Machine-learning estimates, not calculations

monoclinic Lu2Si2O7 (010)/orthorhombic BaI2 (001) interface | ML-estimated r²SCAN+rVV10 | work of separation 0.73 J/m²
tetragonal CoSn2 (101)/hexagonal SrP (10-10) interface | ML-estimated r²SCAN+rVV10 (remark: this method failed a lab check: work of separation) | work of separation 1.35 J/m²
cubic VIr3 (100)/cubic InAs (100) interface | ML-estimated r²SCAN+rVV10 (remark: this method failed a lab check: work of separation) | work of separation 3.55 J/m²
cubic Co2FeSi (100)/monoclinic ZrTe3 (001) interface | ML-estimated r²SCAN+rVV10 | work of separation 1.52 J/m²